ML estimates for known or invented materials (not first-principles results)

With ML-r²SCAN+rVV10, we obtain for Pt (111)/ZrO2-ended BaZrO3 (001) (remark: this method failed a lab check) a work of separation W_sep of 1.4 J/m².

With ML-r²SCAN+rVV10, we obtain for Ni (001)/Ta3N5 (110) (remark: this method failed a lab check) a work of separation W_sep of 2.4 J/m².

Calculations on Pt3Sn(111) on HfSi2(101) (C49 structure) with ML-r²SCAN+rVV10 (remark: this method failed a lab check) yield a work of separation W_sep of 3.3 J/m².

With ML-r²SCAN+rVV10, we obtain for Ag (001)/Mo2B (101) (remark: this method failed a lab check) a work of separation W_sep of 2.7 J/m².

Calculations on Ca(111) on RuO2(110) (rutile structure) with ML-r²SCAN+rVV10 (remark: this method failed a lab check) yield a work of separation W_sep of 3.9 J/m².

With ML-r²SCAN+rVV10, we obtain for Rh (111)/RuSi (110) (remark: this method failed a lab check) a work of separation W_sep of 4.7 J/m².

With ML-r²SCAN+rVV10, we obtain for CoAl (110)/MgTiO3 (10−14) (remark: this method failed a lab check) a work of separation W_sep of 1.2 J/m².

With ML-r²SCAN+rVV10, we obtain for Sn (100)/Li2O (110) (remark: this method failed a lab check) a work of separation W_sep of 0.6 J/m².

With ML-r²SCAN+rVV10, we obtain for Zr (0001)/Ti-ended TiB2 (0001) (remark: this method failed a lab check) a work of separation W_sep of 4.2 J/m².

Calculations on Pt (001)/LaOBr (001) with ML-r²SCAN+rVV10 (remark: this method failed a lab check) yield a work of separation W_sep of 0.6 J/m².

With ML-r²SCAN+rVV10, we obtain for Ni(111) on B-ended ScB2(11−21) (aluminium diboride structure) (remark: this method failed a lab check) a work of separation W_sep of 4.6 J/m².

Calculations on Cd(0001) on TaN(110) (rock salt structure) with ML-r²SCAN+rVV10 (remark: this method failed a lab check) yield a work of separation W_sep of 2.1 J/m².

With ML-r²SCAN+rVV10, we obtain for Hf (0001)/Ni2B (101) (remark: this method failed a lab check) a work of separation W_sep of 5.0 J/m².

Calculations on Pb (111)/α-silicon nitride-structured Si3N4 (10−10) with ML-r²SCAN+rVV10 (remark: this method failed a lab check) yield a work of separation W_sep of 1.2 J/m².

Calculations on W (110)/NaCl (001) with ML-r²SCAN+rVV10 (remark: this method failed a lab check) yield a work of separation W_sep of 0.4 J/m².

Calculations on Ta (110)/MoO2 (010) with ML-r²SCAN+rVV10 (remark: this method failed a lab check) yield a work of separation W_sep of 3.7 J/m².

With ML-r²SCAN+rVV10, we obtain for TiN (001)/WO3 (010) (remark: this method failed a lab check) a work of separation W_sep of 1.3 J/m².

Calculations on Sb(0001) on VC(001) (rock salt structure) with ML-r²SCAN+rVV10 (remark: this method failed a lab check) yield a work of separation W_sep of 0.6 J/m².

With ML-r²SCAN+rVV10, we obtain for Os(0001) on V2C(111) (ζ-Fe2N structure) (remark: this method failed a lab check) a work of separation W_sep of 4.5 J/m².

With ML-r²SCAN+rVV10, we obtain for Ta (110)/LiYF4 (101) (remark: this method failed a lab check) a work of separation W_sep of 0.7 J/m².

Calculations on Pb (001)/Sr2TiO4 (001) with ML-r²SCAN+rVV10 (remark: this method failed a lab check) yield a work of separation W_sep of 0.5 J/m².

Calculations on CoAl(110) on B-ended YB2(0001) (aluminium diboride structure) with ML-r²SCAN+rVV10 (remark: this method failed a lab check) yield a work of separation W_sep of 5.0 J/m².

Calculations on CoAl (110)/Pt2Si (100) with ML-r²SCAN+rVV10 (remark: this method failed a lab check) yield a work of separation W_sep of 3.5 J/m².

Calculations on Co (0001)/TaB (101) with ML-r²SCAN+rVV10 (remark: this method failed a lab check) yield a work of separation W_sep of 4.4 J/m².